ML-r²SCAN gives NaCuAs$_3$O$_9$ (space group P-1) a vibrational free energy F$_{vib}$ at T = 200 K of 66 meV atom⁻¹. ML-r²SCAN predicts that BaSiIrS$_6$ (space group P-31c) has a vibrational free energy F$_{vib}$ at T = 200 K of 25 meV atom⁻¹. ML-r²SCAN gives MgScCrS$_4$ (space group Imma) a vibrational free energy F$_{vib}$ at T = 200 K of 31 meV atom⁻¹. ML-r²SCAN+U predicts that MgMnTeO6 (space group P42nm) has a vibrational free energy F$_{vib}$ at T = 200 K of 74 meV atom⁻¹. ML-r²SCAN+rVV10 gives Sr$_5$Ag$_4$ (space group Cmce) a vibrational free energy F$_{vib}$ at T = 200 K of -32 meV atom⁻¹. ML-r²SCAN predicts that LaPbPaO6 (space group P312) has a vibrational free energy F$_{vib}$ at T = 200 K of 38 meV atom⁻¹. ML-r²SCAN gives Y2Pd2AsPN2 (space group P4mm) a vibrational free energy F$_{vib}$ at T = 200 K of 25 meV atom⁻¹. ML-r²SCAN gives CaGa$_5$Se$_6$ (space group C2/m) a vibrational free energy F$_{vib}$ at T = 200 K of -4 meV atom⁻¹. ML-r²SCAN+rVV10 gives Na4In2Te3 (space group R-3m) a vibrational free energy F$_{vib}$ at T = 200 K of -22 meV atom⁻¹. ML-r²SCAN+rVV10 gives ScSb (space group Fm-3m) a vibrational free energy F$_{vib}$ at T = 200 K of 4 meV atom⁻¹. ML-r²SCAN+rVV10 gives Sr$_2$SiS$_2$Se$_2$ (space group P-1) a vibrational free energy F$_{vib}$ at T = 200 K of 9 meV atom⁻¹. ML-r²SCAN+rVV10 gives Rb$_5$As$_2$Pd$_{12}$ (space group P2$_1$3) a vibrational free energy F$_{vib}$ at T = 200 K of -17 meV atom⁻¹. ML-r²SCAN+rVV10 gives AgTeO$_2$ (space group Pnma) a vibrational free energy F$_{vib}$ at T = 200 K of 23 meV atom⁻¹. ML-r²SCAN gives Ga$_2$Ag (space group I4/mmm) a vibrational free energy F$_{vib}$ at T = 200 K of -15 meV atom⁻¹. ML-r²SCAN+U predicts that Co$_2$(AsO$_4$)Br (space group P2$_1$/m) has a vibrational free energy F$_{vib}$ at T = 200 K of 48 meV atom⁻¹. ML-r²SCAN predicts that LaTiSbO$_6$ (space group P312) has a vibrational free energy F$_{vib}$ at T = 200 K of 56 meV atom⁻¹. ML-r²SCAN predicts that Li6Ag2P2S (space group P-1) has a vibrational free energy F$_{vib}$ at T = 200 K of 28 meV atom⁻¹. ML-r²SCAN gives Tl$_3$PO$_4$ (space group P6$_3$) a vibrational free energy F$_{vib}$ at T = 200 K of 29 meV atom⁻¹. ML-r²SCAN+U gives Ba$_2$BiInO$_6$ (space group P1) a vibrational free energy F$_{vib}$ at T = 200 K of 29 meV atom⁻¹. ML-r²SCAN gives Nb$_5$Fe$_{10}$Pd$_{14}$ (space group Pmma) a vibrational free energy F$_{vib}$ at T = 200 K of 7 meV atom⁻¹. ML-r²SCAN predicts that Tm$_3$Cu$_3$Bi$_4$ (space group I-43d) has a vibrational free energy F$_{vib}$ at T = 200 K of -17 meV atom⁻¹. ML-r²SCAN gives CdFe2O4 (space group Imma) a vibrational free energy F$_{vib}$ at T = 200 K of 51 meV atom⁻¹. ML-r²SCAN predicts that Mg8Rh4Ge (space group Fd-3m) has a vibrational free energy F$_{vib}$ at T = 200 K of 15 meV atom⁻¹. ML-r²SCAN+U predicts that AlCo$_2$VO$_6$ (space group P1) has a vibrational free energy F$_{vib}$ at T = 200 K of 66 meV atom⁻¹.